Estimated by a model fitted to DFT

* α-quartz SiO2, Si vacancy directly beside B occupying one Si site: ML-HSE06 (remark: shallow levels aren't counted) ε(-3/-4) referenced to the valence band edge 6.03 eV
* C in Fd-3m, Ga substituting for C next to Hf substituting for C: estimated HSE06 fixed-charge binding energy (q = +2) 3.1 eV
* silicon, Au at a site normally held by Si directly beside one Sn atom in place of a host Si atom: ML-HSE06 pair binding energy for a Fermi level at the valence band's top 0.29 eV
* ZrO2, +3 state of the interstitial Al atom, monoclinic: ML-r2SCAN diffusion barrier 2.17 eV
* 4H-SiC, In on the Si site next to P in place of one Si atom: surrogate HSE06 fixed-charge binding energy for In_Si(-1) + P_Si(+1) → In_Si–P_Si(0) 0.51 eV
* alpha-Al2O3, Cl_O-Cu_i complex: ML-estimated HSE06 binding energy (positive if they attract) (Fermi level at mid-gap) -0.01 eV
* TiO2 in I41/amd, vacancy-mediated P diffusion, anatase, on Ti's site, paired with a vacancy of Ti, charge -3: ML-predicted r2SCAN long-range migration barrier 2.57 eV
* zinc-blende CdTe, C on interstitial sites [-1]: ML-estimated r2SCAN migration barrier 0.73 eV